Predictions of a model fitted to DFT for real and hypothetical materials (not simulated directly):

Calculations on the HfSn/Si(110) interface, with segregated B with ML-r2SCAN with HSE06 band edges (remark: this method failed a lab check) yield an electron Schottky barrier of 0.42 eV.
With ML-r2SCAN meta-GGA, we obtain for Mg₂Ag₃SbO₆ (space group P3₁12) a rigidity modulus of 42.5 GPa.
With ML-r2SCAN meta-GGA, we obtain for a neutral Mn vacancy in LuMn2 (space group Cmcm) (Mn-rich) an energy of formation of 1.54 eV.
With ML-r2SCAN+rVV10 with HSE06 band edges, we obtain for C(100) [Fd-3m] on a CsS(011) [Immm] substrate a valence band offset Ev(C) − Ev(CsS) of -1.50 eV.
Calculations on Cr₃O (space group P-31c) with ML-r2SCAN meta-GGA yield a direction-averaged coefficient of linear thermal expansion (CLTE) at 300 K of 12.4 ppm/°C.
Calculations on glassy Se₄₇As₄₁Ge₁₂ with ML-r2SCAN+D3 (remark: a learned potential made the glass) yield a predicted band gap (tail states excluded) of 1.60 eV.
With ML-r2SCAN+U, we obtain for Ni₆V₄TiTaO₁₅ (space group P3m1) (remark: without LO-TO splitting) an ω_max(Γ) of 735 cm^-1.
Calculations on Ag₄TcSrCsF₁₂ (space group P2₁2₁2₁) with ML-HSE06 hybrid DFT yield a predicted band-gap energy of 1.54 eV.